Rough figures, taken from calculations and perturbed at random

wurtzite AlN, Hf_Al-Si_Al complex
functional: approximate HSE06
neutral-state association energy: 0.95 eV

monoclinic HfO2 (space group P21/c), Ta on Hf's site next to interstitial N
functional: approximate HSE06
remark: Ta_Hf–N_i can rearrange into a lower defect; N_i can rearrange into a lower defect
binding energy (Fermi level at mid-gap): 0.66 eV

silicon, complex of an indium atom occupying a silicon site and an extra, interstitial cobalt atom
functional: approximate HSE06
pair binding energy at total charge 0: 0.67 eV

wurtzite GaN (space group P63mc), Al on Ga's site next to Mn on Ga's site
functional: approximate HSE06
energy gain upon Al_Ga(0) + Mn_Ga(+1) → Al_Ga–Mn_Ga(+1): -0.31 eV

α-quartz SiO2, substitutional P on the Si site immediately neighbouring N on the O sublattice
functional: approximate HSE06
defect-pair binding energy for N_O(-1) + P_Si(+1) → N_O–P_Si(0): 2.56 eV

β-Ga2O3 (space group C2/m), Al substituting for Ga immediately neighbouring S at a site normally held by O
functional: approximate HSE06
pair binding energy for a Fermi level at the conduction band's bottom: -0.24 eV

zinc-blende SiGe (space group F-43m), C on Si's site next to a vacancy of Si, an ordered alloy
functional: approximate HSE06
remark: C_Si–v_Si(0) can rearrange into a lower defect; C_Si–v_Si can rearrange into a lower defect; C_Si(0) can rearrange into a lower defect
neutral complex dissociation energy: 0.17 eV

bixbyite Sc2O3, silicon on the scandium site next to zirconium on the scandium site
functional: approximate HSE06
binding energy (positive if they attract) (between neutral defects): 0.9 eV